These calculated values have been blurred a little, so none is exact.

For reference, the approximate DFT (r2SCAN) metastable (0/−1) CTL above the VBM for the Be-C pair (BeGa–CO) in monoclinic Ga2O3 is 2.44 eV.
If you need the (0 1 0) in-plane migration barrier (upper bound) for Zn migration by the interstitial mechanism in HfZrO4 (Pc, ordered ferroelectric, charge +2), approximate DFT (r2SCAN) gives 2.1 eV.
For the S-Sn pair (SSi–SnSi) in Si, we find the approximate hybrid DFT (HSE06) pairing energy for n-type limit, EF = Ec (energy released on pairing) to be about -0.2 eV.
Question: For the GeI2/HfS3 vdW heterojunction, what is the conduction band offset Ec(GeI2) − Ec(HfS3) in approximate r2SCAN+rVV10 with HSE06 band edges? Answer: about 1.13 eV.
The approximate r2SCAN (Ansatz, on VASP's structure) number for the electron SBH shift of P substituting for Si in plane 2 (site 1, 4 Si neighbors) at the a-Ni0.50Si0.50/Si interface, sample 3 is -0.6 eV.
